Estimated by a model fitted to DFT

## wurtzite AlN, In in place of one Al atom paired with a Nb atom occupying an Al site
ML-estimated HSE06 results
remark: shallow levels aren't counted
thermodynamic +1/0 level above the valence band: 3.8 eV

## o-HfO2 (space group Pca21), substitutional phosphorus on the oxygen sublattice paired with an Y_Hf substitution
ML-estimated HSE06 results
remark: shallow levels aren't counted
location of ε(+2/0) above the valence band edge: 2.59 eV